Estimates for ideal, clean interfaces

According to surrogate r2SCAN+rVV10, InOF(100) covered by TiRe(100) (remark: this method failed a lab check: work of separation) has a work of separation W$_{sep}$ of 3 J/m^2.
According to surrogate r2SCAN+rVV10, Cr$_{2}$AlC(0001) covered by TaN(10$\bar{1}$0) (P$\bar{6}$m2) has a work of separation W$_{sep}$ of 3.8 J/m^2.